{"compound": "FeO4YZn", "space_group": "P4122, no. 91", "method": "ML-DFT-r2SCAN", "optical dielectric constant calculated with r2SCAN": 4.76}
{"compound": "HfNi2O5", "space_group": "P-1, no. 2", "method": "ML-DFT-HSE06", "electronic part of the relative permittivity (εel)": 6.12}
{"compound": "AlGaO6Te", "space_group": "P42nm, no. 102", "method": "ML-DFT-HSE06", "electronic part of the relative permittivity (εel)": 3.68}
{"compound": "BiK12Nb3O16", "space_group": "R3m, no. 160", "method": "ML-DFT-HSE06", "electronic part of the relative permittivity (εel)": 2.70}
{"compound": "BaO4Ru2", "space_group": "Pmmn, no. 59", "method": "ML-DFT-HSE06", "electronic part of the relative permittivity (εel)": 6.52}
{"compound": "CoF3Fr", "space_group": "C2/m, no. 12", "method": "ML-DFT-HSE06", "electronic part of the relative permittivity (εel)": 2.51}
{"compound": "CaO6SnTe", "space_group": "P-31c, no. 163", "method": "ML-r²SCAN0", "electronic part of the relative permittivity (εel)": 3.09}
{"compound": "K3La2Te12Tl3Y4", "space_group": "C2/m, no. 12", "method": "ML-DFT-HSE06", "electronic part of the relative permittivity (εel)": 6.96}
{"compound": "BaHf(BO3)2", "space_group": "R-3c", "method": "ML-DFT-HSE06", "electronic part of the relative permittivity (εel)": 3.04}
{"compound": "YPdSeO6", "space_group": "P-31c", "method": "ML-r²SCAN and HSE06", "electronic part of the relative permittivity (εel)": 4.74}
{"compound": "Lu2O2Se", "space_group": "P-3m1", "method": "ML-DFT-HSE06", "electronic part of the relative permittivity (εel)": 5.05}
{"compound": "F7SiSn3", "space_group": "Cm, no. 8", "method": "ML-DFT-HSE06", "electronic part of the relative permittivity (εel)": 3.39}
{"compound": "Ba3Cs4Cu2O8Te2", "space_group": "P21/c, no. 14", "method": "ML-DFT-r2SCAN", "optical dielectric constant calculated with r2SCAN": 3.88}
{"compound": "CsMnSb", "space_group": "P4/nmm, no. 129", "method": "ML-DFT-HSE06", "electronic part of the relative permittivity (εel)": 7.18}
{"compound": "BaFe3Cr8O16", "space_group": "P-4m2", "method": "ML-DFT-HSE06", "electronic part of the relative permittivity (εel)": 4.97}
{"compound": "Al2O6Se", "space_group": "I-43d, no. 220", "method": "ML-r²SCAN and r²SCAN+rVV10", "electronic part of the relative permittivity (εel)": 2.29}